ML estimates for possibly hypothetical materials (not calculations).

Q: What does ML-r2SCAN+rVV10 give for Zn(0001) on Ti-terminated Ti$_{5}$Si$_{3}$(0001) (remark: this method failed a lab check)?
A: The work of separation is 2.69 J/m².

Task: estimate the ML-r2SCAN+rVV10 result for Ni(111) on N-terminated Ta$_{2}$N(0001) (remark: this method failed a lab check).
Answer: work of separation 2.76 J/m²

Q: What does ML-r2SCAN+rVV10 give for Fe(110) on RuO$_{2}$(100) (remark: this method failed a lab check)?
A: The work of separation is 3.67 J/m².

Q: What does ML-r2SCAN+rVV10 give for Co(0001) on ThO2(110) (fluorite structure) (remark: this method failed a lab check)?
A: The work of separation is 1.20 J/m².

Q: What does ML-r2SCAN+rVV10 give for Mo(110) on WO$_{3}$(001) (remark: this method failed a lab check)?
A: The work of separation is 1.89 J/m².

Q: What does ML-r2SCAN+rVV10 give for Ti(0001) on B-ended W2B(001) (CuAl2 structure) (remark: this method failed a lab check)?
A: The work of separation is 5.63 J/m².

Q: What does ML-r2SCAN+rVV10 give for Pb(111) on Co-terminated CoSi(111) (remark: this method failed a lab check)?
A: The work of separation is 1.66 J/m².

Q: What does ML-r2SCAN+rVV10 give for CoAl(110) on MgTiO$_{3}$(10$\bar{1}$4) (remark: this method failed a lab check)?
A: The work of separation is 1.16 J/m².

Task: estimate the ML-r2SCAN+rVV10 result for Ca(111) on BaF$_{2}$(111) (remark: this method failed a lab check).
Answer: work of separation 0.52 J/m²

Q: What does ML-r2SCAN+rVV10 give for RuAl(110) on TaN-terminated Ta$_{2}$N(10$\bar{1}$1) (remark: this method failed a lab check)?
A: The work of separation is 3.33 J/m².

Q: What does ML-r2SCAN+rVV10 give for Ir(001) on YOF(0001) (remark: this method failed a lab check)?
A: The work of separation is 0.56 J/m².

Task: estimate the ML-r2SCAN+rVV10 result for Rh(111) on Sr$_{2}$TiO$_{4}$(001) (remark: this method failed a lab check).
Answer: work of separation 1.12 J/m²

Q: What does ML-r2SCAN+rVV10 give for Ag(111) on YF$_{3}$(111) (remark: this method failed a lab check)?
A: The work of separation is 0.47 J/m².

Task: estimate the ML-r2SCAN+rVV10 result for Sn(100) on MgTiO$_{3}$(10$\bar{1}$4) (remark: this method failed a lab check).
Answer: work of separation 0.50 J/m²

Task: estimate the ML-r2SCAN+rVV10 result for TiAl(101) on YVO4(110) (zircon structure) (remark: this method failed a lab check).
Answer: work of separation 1.64 J/m²

Q: What does ML-r2SCAN+rVV10 give for V(110) on Pd-terminated PdCoO$_{2}$(0001) (remark: this method failed a lab check)?
A: The work of separation is 6.11 J/m².